Y2Li3CsS5 (space group Cmcm) / ML-HSE06 hybrid DFT / high-frequency dielectric constant: 4.40